Surrogate-model predictions

compound  symmetry  case  functional  result
beta-Si3N4  P63/m  nearest-neighbour configuration of Hf occupying one Si site and substitutional Ca on the Si site  surrogate HSE06  charge-conserving binding energy for Ca_Si(-1) + Hf_Si(0) → Ca_Si–Hf_Si(-1) 0.33 eV
rhombohedral LaAlO3  -  W substituting for La next to Ge on the La sublattice  ML-estimated HSE06  binding energy for all-neutral constituents 1.63 eV